Machine-learning estimates, not calculations

Task: estimate the estimated HSE06 result for the nearest-neighbour configuration of substitutional Mn on the Hf site and F on the O sublattice in m-HfO2.
Answer: binding energy for all-neutral constituents 4.18 eV

Task: estimate the surrogate HSE06 result for a complex of Cl on the C sublattice and the Cl_Si substitutional defect at nearest-neighbour separation in 4H-SiC.
Answer: association energy for Cl_C(+3) + Cl_Si(+1) → Cl_C–Cl_Si(+4) 0.28 eV

Q: What does ML-predicted HSE06 give for a complex of the Co_i defect and an interstitial H atom at nearest-neighbour separation in theta-Al2O3?
A: The binding energy of the complex formed via Co_i(0) + H_i(-1) → Co_i–H_i(-1) is 0.42 eV.

Task: estimate the ML-HSE06 result for a complex of substitutional Ta on the Ga sublattice and a Fe_i interstitial in wurtzite GaN.
Answer: energy released by the reaction Ta_Ga(+1) + Fe_i(0) → Ta_Ga–Fe_i(+1) 0.55 eV

Task: estimate the ML-predicted HSE06 result for Ag on Si's site next to Se on Si's site in silicon.
Answer: binding energy with the Fermi level at mid-gap 1.91 eV

Q: What does surrogate HSE06 give for a nearest-neighbor pair of substitutional W on the Al sublattice and a Ga_Al substitution in wurtzite AlN (P63mc)?
A: The energy released by the reaction Ga_Al(0) + W_Al(0) → Ga_Al–W_Al(0) is -0.02 eV.

Q: What does surrogate HSE06 give for Na at an interstitial site and a single Zr vacancy on neighbouring sites in monoclinic ZrO2?
A: The defect-pair binding energy for v_Zr(-4) + Na_i(+1) → v_Zr–Na_i(-3) is 3.02 eV.